Values estimated by a neural network (not first-principles results)

With ML-r2SCAN+rVV10 with HSE06 band edges, we obtain for KTaF6(102) (P4_2/mcm) contacted by cubic CoAl(110) (remark: this method failed a lab check) an electron injection barrier of 2.0 eV.
With ML-r2SCAN+rVV10 with HSE06 band edges, we obtain for Pbcn FeAl3Si2(001) on I4/mmm Bi2O2Se(101), fit 2 (remark: this method failed a lab check) an electron injection barrier of -0.7 eV.
With ML-r2SCAN+rVV10 with HSE06 band edges, we obtain for orthorhombic CsS(011) contacted by orthorhombic Ta3S2(010) (remark: this method failed a lab check) an electron injection barrier of 2.4 eV.
With ML-r2SCAN+rVV10 with HSE06 band edges, we obtain for cubic Ag2O(100) contacted by monoclinic MoTe2(001) (remark: this method failed a lab check) an electron injection barrier of 0.4 eV.
With ML-r2SCAN+rVV10 with HSE06 band edges, we obtain for hexagonal CdSe(10-10) contacted by orthorhombic CaAg(001) (remark: this method failed a lab check) an electron injection barrier of -0.2 eV.
Calculations on orthorhombic SrHfO3(010) contacted by hexagonal Re(10-10) with ML-r2SCAN+rVV10 with HSE06 band edges (remark: this method failed a lab check) yield an electron injection barrier of 2.3 eV.
With ML-r2SCAN+rVV10 with HSE06 band edges, we obtain for tetragonal Cu2WS4(001) contacted by orthorhombic CoB(210) (remark: this method failed a lab check) an electron injection barrier of 0.7 eV.
Calculations on orthorhombic Ba2ZnBi2(010) contacted by trigonal PtTe2(0001) with ML-r2SCAN+rVV10 with HSE06 band edges (remark: this method failed a lab check) yield an electron injection barrier of 0.3 eV.